These calculated values have been blurred a little, so none is exact

Calculations on the C_O-N_O complex in bixbyite In2O3 with approximate HSE06 (remark: C_O–N_O(+5) may not be converged) yield a transition level above valence band (+5/+3) of 1.24 eV.

Calculations on interstitial H immediately neighbouring the H_i defect in baddeleyite-type HfO2 with approximate HSE06 yield a ε(0/-2) above the valence band maximum of 4.49 eV.

Calculations on a vacancy on the Ga site in zinc-blende GaSb (F-43m) with approximate HSE06 yield a -2/-3 level, VBM-referenced of 0.84 eV.

With approximate HSE06, we obtain for Sc substituting for Si and one As atom in place of a host Si atom on neighbouring sites in 4H-SiC (P63mc) a thermodynamic charge transition level (+1/0) from the valence band of 0.29 eV.

Calculations on the C_O-C_O pair in monoclinic ZrO2 with approximate HSE06 (remark: C_O–C_O(+8) has rearranged away from the named sites; C_O–C_O(+8) may not be converged; C_O–C_O(+6) may not be converged; a level of C_O–C_O may be missing) yield a transition level above valence band (+8/+6) of 0.91 eV.

With approximate HSE06, we obtain for Te at a site normally held by Si adjacent to an interstitial O atom in Si-I a thermodynamic +1/0 level above the valence band of 1.17 eV.

With approximate HSE06, we obtain for the Sr monovacancy in the first coordination shell of Sc on the Ti sublattice in tetragonal SrTiO3 (remark: sensitive to the host's soft mode; the perfect host can distort, which the reference lacks; the host may rearrange around Sc_Ti–v_Sr(0)) a 0/-3 thermodynamic level (from VBM) of 1.21 eV.

With approximate HSE06, we obtain for N on O's site next to a vacancy of O in alpha-quartz SiO2 (P3221) (remark: N_O–v_O(+2) has rearranged away from the named sites; N_O–v_O(+1) has rearranged away from the named sites) a +2/+1 thermodynamic level (from VBM) of 0.53 eV.

With approximate HSE06, we obtain for the C_O-Zn_Al complex in alpha-Al2O3 (R-3c) a thermodynamic charge transition level (+1/-1) from the valence band of 3.6 eV.

Calculations on a complex of an empty O lattice site and the La vacancy at nearest-neighbour separation in rhombohedral perovskite LaAlO3 with approximate HSE06 yield a E(-2/-3) − E_VBM of 4.73 eV.

With approximate HSE06, we obtain for a Ti_Mo substitution in molybdenite (MoS2) (P63/mmc) a transition level for 0/-1 relative to the VBM of 0.34 eV.

Calculations on Cl on the Te site paired with a Cd vacancy in zinc-blende CdTe (F-43m) with approximate HSE06 yield a ε(+1/-1) referenced to the valence band edge of -0.31 eV.

Calculations on a single O vacancy as a nearest neighbour of Ga occupying one Hf site in HfZrO4 (Pc) (an ordered alloy) with approximate HSE06 yield a -2/-3 ionization level above the VBM of 5.72 eV.

With approximate HSE06, we obtain for a nearest-neighbor pair of yttrium replacing a calcium atom and substitutional yttrium on the calcium sublattice in CaF2 (Fm-3m) (remark: the host may rearrange around Y_Ca–Y_Ca(-1); the host may rearrange around Y_Ca–Y_Ca(-2)) a transition level above valence band (-1/-2) of 9.74 eV.

With approximate HSE06, we obtain for a nearest-neighbor pair of the In vacancy and Sn in place of one In atom in InGaZnO4 (P2/m) (an ordered alloy) (remark: the host may rearrange around Sn_In–v_In(+1)) an energy of the +1/-1 transition above the valence band top of 1.13 eV.

With approximate HSE06, we obtain for an In vacancy in zinc-blende InP (remark: v_In(0) can rearrange into a lower defect; the host may rearrange around v_In(0); v_In can rearrange into a lower defect) a 0/-1 level, VBM-referenced of 0.74 eV.

Calculations on a nearest-neighbor pair of nitrogen at an oxygen site and substitutional fluorine on the oxygen sublattice in wurtzite ZnO (P63mc) with approximate HSE06 (remark: F_O–N_O(+5) has rearranged away from the named sites; F_O–N_O(+5) may not be converged) yield a +5/+1 ionization level above the VBM of -0.27 eV.

Calculations on the Si_In-V_In pair in In0.5Ga0.5As, with In and Ga in alternate (001) planes (the real alloy is mostly random) with approximate HSE06 yield a 0/-1 ionization level above the VBM of 0.37 eV.

With approximate HSE06, we obtain for aluminum at a boron site paired with boron substituting for nitrogen in hexagonal BN a position of the -1/-2 level above the VBM of 5 eV.

With approximate HSE06, we obtain for the Si vacancy next to a vacant Ge site in zinc-blende SiGe (F-43m) (an ordered alloy) (remark: v_Ge–v_Si(0) can rearrange into a lower defect; v_Ge–v_Si can rearrange into a lower defect) a ε(+1/0) above the valence band maximum of -0.33 eV.

With approximate HSE06, we obtain for the N_Se-V_W complex in 2H-WSe2 (P63/mmc) (remark: N_Se–v_W(0) is lower with its parts further apart) a ε(0/-1) referenced to the valence band edge of 0.57 eV.

Calculations on a single F atom replacing O in the first coordination shell of the O vacancy in MgO (Fm-3m) with approximate HSE06 yield a transition level above valence band (+2/+1) of 3.02 eV.

With approximate HSE06, we obtain for N substituting for O adjacent to substitutional Al on the Si site in hafnon, HfSiO4 a position of the -1/-2 level above the VBM of 3.37 eV.

With approximate HSE06, we obtain for Hf on the Al sublattice immediately neighbouring the Hf_Al substitutional defect in wurtzite AlN a 0/-1 level relative to the VBM of 5.25 eV.